Estimates from a network trained on simulations for real and hypothetical materials

With ML-r²SCAN, we obtain for SiAgGeAsS$_{6}$ [#2] an electron effective mass m$_{n}$* (density of states) of 1.6 m_0.
With ML-r2SCAN+rVV10, we obtain for C$_{16}$H$_{6}$O$_{10}$Zn$_{2}$ [#98] an electron effective mass m$_{n}$* (density of states) of 9 m_0.
Calculations on Ba2CaWO6 [Fm-3m] with ML-r²SCAN yield an electron effective mass m$_{n}$* (density of states) of 2.3 m_0.
Calculations on BiBa$_{2}$ScO$_{6}$ [#146] with ML-r2SCAN+U yield an electron effective mass m$_{n}$* (density of states) of 0.8 m_0.
With ML-r2SCAN+U, we obtain for Rb$_{3}$CrI$_{6}$ [#12] an electron effective mass m$_{n}$* (density of states) of 5 m_0.
With ML-r²SCAN, we obtain for silver ditungstate [#12] an electron effective mass m$_{n}$* (density of states) of 3 m_0.
With ML-r²SCAN, we obtain for Sr$_{3}$Ga$_{2}$N$_{4}$ [#15] an electron effective mass m$_{n}$* (density of states) of 0.25 m_0.
Calculations on strontium thioaluminate [#70] with ML-r²SCAN yield an electron effective mass m$_{n}$* (density of states) of 1.0 m_0.